Estimates for ideal, clean interfaces

Within ML-estimated r2SCAN+rVV10, SrSn(010) on Ni2B(211) is found to have a work of separation of 1.82 J/m².
Within ML-estimated r2SCAN+rVV10, MgO(100) on TbN(100) is found to have a work of separation of 0.59 J/m².
Within ML-estimated r2SCAN+rVV10, fcc Co(100) on Fe2B(001) is found to have a work of separation of 5.75 J/m².
Within ML-estimated r2SCAN+rVV10, MnIr(112) on Na2PtO2(011) (remark: this method failed a lab check: work of separation) is found to have a work of separation of 1.4 J/m².
Nb(110) on TiB(210) (FeB structure) was studied in ML-estimated r2SCAN+rVV10 (remark: this method has passed no lab check, and failed one on pairs that react), where its work of separation equals 4.37 J/m².
Within ML-estimated r2SCAN+rVV10, In(101) on K3Sb(10-10) (remark: this method failed a lab check: work of separation) is found to have a work of separation of 0.7 J/m².
TaAs2(20-1) on Co2FeAl(111) was studied in ML-estimated r2SCAN+rVV10, where its work of separation equals 3.06 J/m².
Within ML-estimated r2SCAN+rVV10, Zr5Al3C(10-11) on BaCu2Se2(001) (remark: this method failed a lab check: work of separation) is found to have a work of separation of 3.18 J/m².